Rough figures, taken from calculations and perturbed at random

compound  case  method  remark  result
4H-SiC  Ge on Si's site next to a vacancy of Si  approximate HSE06  Ge_Si–v_Si(+1) can rearrange into a lower defect; Ge_Si–v_Si(0) can rearrange into a lower defect; Ge_Si–v_Si can rearrange into a lower defect; at or just beyond a band edge in HSE06  charge transition level (+1/0) below the conduction band minimum 3.09 eV
β-Ga2O3  complex of a C_O substitution and F replacing an O atom  approximate HSE06  -  binding energy (positive if they attract) (C_O(0) + F_O(+1) → C_O–F_O(+1)) 0.15 eV